Crystal; Symmetry; Case; Theory; Remark; Charge-state transition level (0/+1) referenced to the VBM [eV]
cubic Lu₂Se₃ (lutetium(III) selenide); Ia3̄; Lu-site Sb; ML-r2SCAN+rVV10 with HSE06 band edges; further charges may be stable; 0.73
rhombohedral Ga₂MgSe₂S₂; R3̄m; Ni on the Mg site (Ni_Mg); ML-r2SCAN+rVV10 with HSE06 band edges; further charges may be stable; 0.48
rhombohedral Bi₂Te₂Se; R3̄m; H interstitial (Hᵢ); ML-HSE06; further charges may be stable; 0.69
triclinic CaGe₂O₅; -; La on the Ca site (La_Ca); ML-r2SCAN with HSE06 band edges; further charges may be stable; 4.57